Machine-learning estimates, not calculations

According to estimated r²SCAN+rVV10, the hexagonal tungsten mononitride (10-10)/tetragonal molybdenum disilicide (001) interface has a work of separation W_sep of 1.81 J/m^2.
At the estimated r²SCAN+rVV10 level, the cubic copper(100)/hexagonal niobium nitride (10-12) interface shows a work of separation W_sep of 3.36 J/m^2.